Estimated by a model fitted to DFT

According to estimated HSE06, a K–Na defect pair (Kᵢ–Naᵢ) in 2H-tungsten diselenide has a pairing energy ((Kᵢ-Naᵢ)× from Kᵢ• + Naᵢ• + 2 e⁻, positive means attraction) of -0.33 eV. At the surrogate HSE06 level, a B–Ti defect pair (BIn–TiIn) in cubic indium oxide shows a pairing energy (neutral defects, positive means attraction) of 0.15 eV. At the ML-predicted HSE06 level, Mg on Ga's site next to interstitial Ni in zinc-blende GaAs [F-43m] shows a pairing energy (EF at the VBM, positive means attraction) of 0.83 eV. At the ML-HSE06 level, W on Si's site next to a vacancy of Si in diamond cubic Si [Fd-3m] shows a pairing energy ((W_Si-V_Si)′ from W_Si× + V_Si′, positive means attraction) of 2.77 eV. According to estimated HSE06, a C–N defect pair (Cᵢ–Nᵢ) in m-zirconia (remark: shallow levels aren't counted) has a (−/2−) charge transition level above the VBM of 4.13 eV. According to estimated HSE06, a Be–Re defect pair (BeZr–ReZr) in ordered Hf₀.₅Zr₀.₅O₂ [Pc] (an ordered alloy) (remark: shallow levels aren't counted) has a (4−/5−) charge transition level above the VBM of 5.32 eV. According to ML-predicted HSE06, Al on Ga's site next to Br on As's site in CuAu-I ordered InGaAs2 [P-4m2] (an ordered alloy) has a pairing energy (neutral defects, positive means attraction) of 0.02 eV. At the estimated HSE06 level, a Be–Ga defect pair (BeGa–GaN) in wurtzite gallium nitride shows a pairing energy ((Be_Ga-Ga_N)•••• from Be_Ga× + Ga_N••••, positive means attraction) of 3.53 eV. According to ML-predicted HSE06, a Ca–Si defect pair (CaC–SiC) in 4H-silicon carbide (remark: shallow levels aren't counted) has a (3+/2+) charge transition level above the VBM of 0.37 eV. At the estimated r2SCAN level, Au migration by the interstitial mechanism in BeO [P63mc] (wurtzite, charge -1) shows a migration barrier of 1.15 eV. According to ML-estimated HSE06, F on O's site next to interstitial C in rutile SnO2 [P42/mnm] (remark: shallow levels aren't counted) has a (5+/3+) charge transition level above the VBM of 1.3 eV. At the estimated HSE06 level, a P–Fe defect pair (P_O–Feᵢ) in monoclinic hafnium oxide (remark: shallow levels aren't counted) shows a (−/3−) charge transition level above the VBM of 5.59 eV. According to surrogate HSE06, a vacancy–Co defect pair (V_In–Coᵢ) in InGaZnO₄ (IGZO) [P2/m] (an ordered alloy) (remark: shallow levels aren't counted) has a (2+/+) charge transition level above the VBM of 0.42 eV. According to estimated HSE06, a F–Li defect pair (F_O–Liᵢ) in alpha-quartz germanium dioxide [P3₁21] has a pairing energy (EF at the CBM, positive means attraction) of 0.62 eV. At the ML-predicted HSE06 level, a P–Ti defect pair (PO–TiAl) in corundum (alumina) shows a pairing energy (neutral defects, positive means attraction) of 1.96 eV. According to surrogate HSE06, a complex of Na incorporated on the Sc sublattice and Mg incorporated on the Sc sublattice in bixbyite Sc2O3 (remark: shallow levels aren't counted) has an acceptor ionization energy (0/−) of 0.91 eV. At the ML-HSE06 level, a Zn–Zn defect pair (ZnAl–ZnAl) in wurtzite aluminum nitride [P6₃mc] shows a pairing energy (EF at midgap, positive means attraction) of -0.6 eV. At the ML-r2SCAN level, migration of the Ar interstitial in cuprite cuprous oxide [Pn3̄m] (q = 0) shows a migration barrier of 0.33 eV. At the ML-r2SCAN level, migration of the Br interstitial in rhombohedral yttrium oxyfluoride [R3̄m] (q = +1) shows a migration barrier of 1.1 eV. At the ML-predicted HSE06 level, a Ga–K defect pair (Ga_C–Kᵢ) in diamond (carbon) shows a pairing energy ((Ga_C-Kᵢ)• from Ga_C× + Kᵢ•, positive means attraction) of 0.79 eV. According to ML-predicted HSE06, Y on Si's site next to interstitial Mn in beta-Si3N4 [P63/m] has a pairing energy (neutral defects, positive means attraction) of 3.36 eV. According to ML-r2SCAN, migration of the Ga interstitial in α-quartz silica [P3₂21] (q = +3) has a migration barrier of 0.2 eV. At the ML-HSE06 level, a Be–Ga defect pair (BeZn–GaTe) in sphalerite zinc telluride (remark: shallow levels aren't counted) shows a (3+/+) charge transition level above the VBM of 0 eV. According to ML-predicted HSE06, Br migration by the interstitial mechanism in La2O3 [P-3m1] (hexagonal, charge +3) has a migration barrier of 1.72 eV. At the ML-predicted HSE06 level, a Na–O defect pair (NaGa–OP) in zinc-blende gallium phosphide (remark: shallow levels aren't counted) shows a (−/2−) charge transition level below the CBM of 0.04 eV. At the ML-r2SCAN level, diffusion of Nb-site Ru via Nb vacancies in bcc niobium [Im3̄m] shows a migration barrier of 1.57 eV. At the estimated HSE06 level, a Ga–Co defect pair (Ga_Mg–Coᵢ) in periclase (magnesium oxide) shows a pairing energy ((Ga_Mg-Coᵢ)•• from Ga_Mg• + Coᵢ•, positive means attraction) of -0.26 eV. At the ML-predicted HSE06 level, migration of the P interstitial in bulk 2H-tungsten disulfide [P6₃/mmc] (q = 0) shows a migration barrier of 0.85 eV. According to estimated HSE06, a Na–H defect pair (Na_Ga–Hᵢ) in monoclinic gallium oxide (remark: shallow levels aren't counted) has an acceptor ionization energy (0/−) of 1.08 eV. At the estimated HSE06 level, a La–vacancy defect pair (LaSi–VO) in sinoite (disilicon dinitride oxide) shows a pairing energy ((La_Si-V_O)′′ from La_Si′ + V_O′, positive means attraction) of 0.82 eV. According to ML-HSE06, Ru migration by the interstitial mechanism in CdTe [F-43m] (zinc-blende, charge +1) has a migration barrier of 0.64 eV. According to surrogate r2SCAN, migration of the Al interstitial in zinc-blende ZnS [F4̄3m] (q = +1) has a migration barrier of 1.1 eV.